All results below come from a machine-learned surrogate that estimates what the named method would give; none is a calculation or measurement. Some random noise has been added.

In this work, the segregation energy (dopant energy at the best interface site minus that inside the semiconductor) for the As_Ge substitutional defect located at the Ge (100)/Bi (arsenic type) boundary (remark: an idealized interface) at the ML-estimated r²SCAN level is -0.98 eV.
The value we adopt for the ML-estimated r²SCAN+rVV10 relaxed work of separation of Co (0001) on TiO2 (101) (rutile structure) with 9.3e14 atoms/cm² of S between them (remark: this method failed a lab check: a work of adhesion's change between two substrates) is 0.46 J/m².
For an interface between Y2Au and Si (100) containing Sn at a site normally held by Si (remark: an idealized interface), the interface segregation energy expected from ML-estimated r²SCAN is -0.4 eV.
The table lists the ML-estimated HSE Eb for neutral pair from neutral constituents (positive if bound) for the chromium-silver pair (Crᵢ–Agᵢ) in monoclinic IGZO (#10, long-range-ordered alloy) as 0.61 eV.
Using ML-estimated r²SCAN, we find that the energy of segregation (dopant at the optimal interface site minus dopant in the semiconductor) for the LaSn3/Si (100) heterointerface hosting interstitial vanadium (remark: an idealized interface) is -1.5 eV.
Question: For the Zr interstitial attached to the vacancy-centred TeV cluster in Si-I, what is the neutral-interstitial binding energy in ML-estimated HSE? Answer: about 3.1 eV.
Method: ML-estimated HSE; property: association energy (neutral defects, > 0 is attractive); structure: a Mn interstitial paired with a Ti interstitial (Mn_i–Ti_i) in diamond cubic Si; value: 1.1 eV.
For the interfacial segregation energy of the Co interstitial at the interface of W (bcc) on Si (100) (remark: an idealized interface), ML-estimated r²SCAN yields -2.3 eV.
